{"formula": "Cu6Hg3As4S12", "sg": "R3", "case": "Ir on As's site", "xc": "ML-DD-RSH-CAM", "remark": "further charges may be stable", "(0/-1) charge transition level above the VBM [eV]": 1.19}
{"formula": "OsSi2P4", "sg": "Pc", "case": "Si vacancy", "xc": "ML-HSE06", "remark": "further charges may be stable", "(0/-1) charge transition level above the VBM [eV]": 1.00}
{"formula": "NiO", "sg": "Fm-3m", "case": "Li on Ni's site", "xc": "ML-r2SCAN with HSE06 band edges", "remark": "further charges may be stable", "(0/-1) charge transition level above the VBM [eV]": 0.45}
{"formula": "SnGe2S3", "sg": "Pmn2_1", "case": "tin antisite on the germanium site", "xc": "ML-HSE06", "remark": "further charges may be stable", "(0/-1) charge transition level above the VBM [eV]": 1.15}
{"formula": "TeSe3O", "sg": "P1", "case": "C on O's site", "xc": "ML-HSE06", "remark": "further charges may be stable", "(0/-1) charge transition level above the VBM [eV]": 0.71}
{"formula": "LiAlSi2As4", "sg": "Pc", "case": "C on As's site", "xc": "ML-HSE06", "remark": "further charges may be stable", "(0/-1) charge transition level above the VBM [eV]": 0.08}
{"formula": "Mg5Se4S", "sg": "Immm", "case": "N on Se's site", "xc": "ML-r2SCAN with HSE06 band edges", "remark": "further charges may be stable", "(0/-1) charge transition level above the VBM [eV]": 0.19}
{"formula": "strontium sulfide SrS3", "sg": "P-42_1m", "case": "nitrogen incorporated on the sulfur sublattice", "xc": "ML-r2SCAN with HSE06 band edges", "remark": "further charges may be stable", "(0/-1) charge transition level above the VBM [eV]": 1.70}
{"formula": "Ge3N4", "sg": "P63/m", "case": "Ga on Ge's site", "xc": "ML-r2SCAN with HSE06 band edges", "remark": "further charges may be stable", "(0/-1) charge transition level above the VBM [eV]": 0.94}
{"formula": "GaGe2Si4As", "sg": "R3m", "case": "Si on Ge's site", "xc": "ML-r2SCAN with HSE06 band edges", "remark": "further charges may be stable", "(0/-1) charge transition level above the VBM [eV]": 1.15}
{"formula": "russellite Bi2WO6", "case": "tantalum incorporated on the tungsten sublattice", "xc": "ML-r2SCAN with HSE06 band edges", "remark": "further charges may be stable", "(0/-1) charge transition level above the VBM [eV]": 0.63}
{"formula": "ZnAlBS4", "sg": "I-4", "case": "magnesium incorporated on the aluminum sublattice", "xc": "ML-r2SCAN+rVV10 with HSE06 band edges", "remark": "further charges may be stable", "(0/-1) charge transition level above the VBM [eV]": 0.75}
{"formula": "Ag10Si4O13", "sg": "P-1", "case": "antimony incorporated on the silicon sublattice", "xc": "ML-r2SCAN with HSE06 band edges", "remark": "further charges may be stable", "(0/-1) charge transition level above the VBM [eV]": 1.38}
{"formula": "ScSbSe3", "sg": "R3m", "case": "carbon incorporated on the antimony sublattice", "xc": "ML-r2SCAN+rVV10 with HSE06 band edges", "remark": "further charges may be stable", "(0/-1) charge transition level above the VBM [eV]": 0.00}
{"formula": "MgS", "sg": "P63mc", "case": "S on Mg's site", "xc": "ML-r2SCAN+rVV10 with HSE06 band edges", "remark": "further charges may be stable", "(0/-1) charge transition level above the VBM [eV]": 2.55}
{"formula": "beta-YF3-type GdF3", "case": "tellurium incorporated on the fluorine sublattice", "xc": "ML-HSE06", "remark": "further charges may be stable", "(0/-1) charge transition level above the VBM [eV]": 5.24}
{"formula": "BaCu2Po2", "sg": "Pnma", "case": "Ba vacancy", "xc": "ML-r2SCAN with HSE06 band edges", "remark": "further charges may be stable", "(0/-1) charge transition level above the VBM [eV]": 0.00}
{"formula": "C17H18N2O2", "sg": "P-1", "case": "beryllium incorporated on the carbon sublattice", "xc": "ML-HSE06", "remark": "further charges may be stable", "(0/-1) charge transition level above the VBM [eV]": 2.94}
{"formula": "Ge(SeO3)2", "sg": "P2_1/c", "case": "gallium incorporated on the germanium sublattice", "xc": "ML-HSE06", "remark": "further charges may be stable", "(0/-1) charge transition level above the VBM [eV]": 0.69}
{"formula": "indium arsenide InAs", "sg": "F-43m", "case": "arsenic vacancy defect", "xc": "ML-HSE06", "remark": "further charges may be stable", "(0/-1) charge transition level above the VBM [eV]": 0.62}
{"formula": "RbHoCdTe3", "sg": "Cmcm", "case": "La on Ho's site", "xc": "ML-DD-RSH-CAM", "remark": "further charges may be stable; 4f levels left out", "(0/-1) charge transition level above the VBM [eV]": 2.35}
{"formula": "calcium gold oxide CaAu2O4", "sg": "I4_1/a", "case": "sulfur incorporated on the oxygen sublattice", "xc": "ML-r2SCAN with HSE06 band edges", "remark": "further charges may be stable", "(0/-1) charge transition level above the VBM [eV]": 3.14}
{"formula": "beryllium chloride BeCl2", "sg": "Ibam", "case": "aluminum incorporated on the beryllium sublattice", "xc": "ML-r2SCAN+rVV10 with HSE06 band edges", "remark": "further charges may be stable", "(0/-1) charge transition level above the VBM [eV]": 5.59}
{"formula": "LaAuS2", "sg": "Pc", "case": "Sr on Au's site", "xc": "ML-r2SCAN+rVV10 with HSE06 band edges", "remark": "further charges may be stable", "(0/-1) charge transition level above the VBM [eV]": 2.08}
{"formula": "silver zinc aluminum telluride AgZn2AlTe4", "sg": "I-42m", "case": "aluminum vacancy defect", "xc": "ML-r2SCAN+rVV10 with HSE06 band edges", "remark": "further charges may be stable", "(0/-1) charge transition level above the VBM [eV]": 0.52}
{"formula": "Ag2AlBSe4", "sg": "I-4", "case": "selenium vacancy defect", "xc": "ML-DD-RSH-CAM", "remark": "further charges may be stable", "(0/-1) charge transition level above the VBM [eV]": 2.14}
{"formula": "rubidium cadmium bismuth arsenide Rb2Cd2BiAs", "sg": "P4mm", "case": "lithium incorporated on the cadmium sublattice", "xc": "ML-HSE06", "remark": "further charges may be stable", "(0/-1) charge transition level above the VBM [eV]": 0.03}
{"formula": "GaIrS3", "sg": "P21/m", "case": "S vacancy", "xc": "ML-HSE06", "remark": "further charges may be stable", "(0/-1) charge transition level above the VBM [eV]": 1.35}
{"formula": "K3BAs2", "sg": "C2/c", "case": "Se on As's site", "xc": "ML-HSE06", "remark": "further charges may be stable", "(0/-1) charge transition level above the VBM [eV]": 1.98}
{"formula": "silver aluminum oxide AgAlO2", "sg": "R-3m", "case": "silver vacancy defect", "xc": "ML-r2SCAN with HSE06 band edges", "remark": "further charges may be stable", "(0/-1) charge transition level above the VBM [eV]": 0.11}
{"formula": "ordered KTe0.5S1.5", "sg": "P-3", "case": "native sulfur interstitial", "xc": "ML-HSE06", "remark": "further charges may be stable", "(0/-1) charge transition level above the VBM [eV]": 2.30}